Machine-learning estimates, not calculations

When R-3m Bi(01-12) on Pm-3m SrHg(110) is calculated with ML-predicted r2SCAN+rVV10, the work of separation (WoS) is 1.24 J/m².
We ran ML-predicted r2SCAN+rVV10 on the Nb3Sn(100)/Co2FeGa(100) interface and found that its work of separation (WoS) is 4.09 J/m².
We ran ML-predicted r2SCAN+rVV10 on the NbB2(10-11)/Hf(10-10) interface and found that its work of separation (WoS) is 3.96 J/m².
When the SrCu2O2(100)/ScAl3N4(010) [wurtzite (11-20)] interface is calculated with ML-predicted r2SCAN+rVV10, the work of separation (WoS) is 2.32 J/m².
We ran ML-predicted r2SCAN+rVV10 on the Na(110)/ZrRh3(100) interface and found that its work of separation (WoS) is 1.49 J/m².
We ran ML-predicted r2SCAN+rVV10 on C2/m TiO(20-1) on R-3m KHoS2(10-14) (remark: this method failed a lab check: work of separation) and found that its work of separation (WoS) is 1.23 J/m².
We ran ML-predicted r2SCAN+rVV10 on P41212 Ti5Si4(001) on Pnma PbCl2(100) (remark: this method failed a lab check: work of separation) and found that its work of separation (WoS) is 1.57 J/m².
We ran ML-predicted r2SCAN+rVV10 on the Zr2Si(001)/MgSb2O6(100) interface (remark: this method failed a lab check: work of separation) and found that its work of separation (WoS) is 4.99 J/m².
When the hexagonal Co(10-11)/NbP(001) interface is calculated with ML-predicted r2SCAN+rVV10, the work of separation (WoS) is 4.39 J/m².
When the Ca2AsI(10-14)/In4Te3(010) interface is calculated with ML-predicted r2SCAN+rVV10, the work of separation (WoS) is 0.36 J/m².
We ran ML-predicted r2SCAN+rVV10 on the NbAs(101)/TmIn3(110) interface and found that its work of separation (WoS) is 2.09 J/m².
We ran ML-predicted r2SCAN+rVV10 on the MnPd(001)/CrB(111) interface and found that its work of separation (WoS) is 3.95 J/m².
When the TmIn3(110)/bcc W(100) interface is calculated with ML-predicted r2SCAN+rVV10, the work of separation (WoS) is 3.36 J/m².
When La-terminated La2SiO5(010) (X1 oxyorthosilicate structure) covered by Ca(111) is calculated with ML-predicted r2SCAN+rVV10 (remark: this method failed a lab check: a work of adhesion's change between two substrates), the interfacial cleavage energy is 0.91 J/m².
When P4/mmm SrNb4O6(001) on P4/mmm CoPt(001) is calculated with ML-predicted r2SCAN+rVV10, the work of separation (WoS) is 1.76 J/m².
We ran ML-predicted r2SCAN+rVV10 on Im-3m Fe(110) on Pm-3m Ti3AlC(100) and found that its work of separation (WoS) is 4.37 J/m².
We ran ML-predicted r2SCAN+rVV10 on the CoSi2(111)/Mn2Au(103) interface and found that its work of separation (WoS) is 2.79 J/m².
We ran ML-predicted r2SCAN+rVV10 on the LaPt2(111)/HfW2(111) interface and found that its work of separation (WoS) is 4.77 J/m².
When the SrMg2N2(0001)/Nd2O2Se(0001) interface is calculated with ML-predicted r2SCAN+rVV10, the work of separation (WoS) is 0.88 J/m².
When the PdGa(100)/δ-NbN(100) interface is calculated with ML-predicted r2SCAN+rVV10, the work of separation (WoS) is 1.69 J/m².
We ran ML-predicted r2SCAN+rVV10 on P63mc AlN(0001)A on P63/mmc Na3Sb(10-10) and found that its work of separation (WoS) is 1.13 J/m².
We ran ML-predicted r2SCAN+rVV10 on the Cs(100)/FePt(100) interface and found that its work of separation (WoS) is 1.48 J/m².
We ran ML-predicted r2SCAN+rVV10 on I4/mmm In(101) on Pnma Ir2Si(100) and found that its work of separation (WoS) is 3.26 J/m².
When the Ba2ZnN2(110)/SrZn2P2(0001) interface is calculated with ML-predicted r2SCAN+rVV10, the work of separation (WoS) is 1.27 J/m².